Estimates, from a fitted model

Columns: ML-estimated volume per atom [Å³]; ML-estimated formation enthalpy [eV/atom]
Am1 As1: 25.6 -1.46
Pb1 Th2 Zn5: 21.0 -0.38